Output of a DFT surrogate for known or invented materials.

crystal & method & result \\
\hline
Ar(111)/ThSe$_{2}$(100) interface & ML-r2SCAN+rVV10 with HSE06 band edges & conduction band offset (Ar relative to ThSe$_{2}$) 4.46 eV \\
HfSe$_{2}$(0001)/TiO$_{2}$(101) (P4$_{2}$/mnm) interface & ML-r2SCAN+rVV10 with HSE06 band edges & conduction band offset (HfSe$_{2}$ relative to TiO$_{2}$) -0.84 eV \\